Estimated by a model fitted to DFT

We ran estimated r²SCAN+rVV10 on CaAg (111) (Cmcm) with a CuAl2 (101) (I4/mcm) overlayer and found that its work of separation per unit area is 1.9 J/m². When Au (001) bonded to Ta-terminated ε-Fe2N-type Ta2N (10−11) is calculated with estimated r²SCAN+rVV10 (remark: this method has passed no lab check, and failed one on pairs that react), the interface separation energy is 4.2 J/m². We ran estimated r²SCAN+rVV10 on SrGd2O4 (100) (Pnma) with a Cu (111) (Fm-3m) overlayer (remark: this method failed a lab check: work of separation) and found that its work of separation per unit area is 0.6 J/m². We ran estimated r²SCAN+rVV10 on ThN (100) (Fm-3m) with a Fe2B (211) (I4/mcm) overlayer and found that its work of separation per unit area is 2.9 J/m². We ran estimated r²SCAN+rVV10 on LiB3O5 (100) (Pna21) with a Sr2SnS4 (100) (Ama2) overlayer and found that its work of separation per unit area is 0.7 J/m². When Th3N4 (0001) (R-3m) with a NdB6 (111) (Pm-3m) overlayer is calculated with estimated r²SCAN+rVV10 (remark: this method failed a lab check: work of separation), the work of separation per unit area is 1.5 J/m². When W (100) (Im-3m) with a Zn (0001) (P63/mmc) overlayer is calculated with estimated r²SCAN+rVV10, the work of separation per unit area is 3.6 J/m². When Rh (111) bonded to C (001) (diamond type) is calculated with estimated r²SCAN+rVV10 (remark: this method failed its lab check), the interface separation energy is 3.9 J/m². When BP (110) (F-43m) with a V3S (100) (I-42m) overlayer is calculated with estimated r²SCAN+rVV10 (remark: this method failed a lab check: work of separation), the work of separation per unit area is 3.1 J/m². When P4/mmm FePt(001) on P-3m1 HfSe2(0001) is calculated with estimated r²SCAN+rVV10 (remark: this method failed a lab check: work of separation), the work of separation per unit area is 1.1 J/m².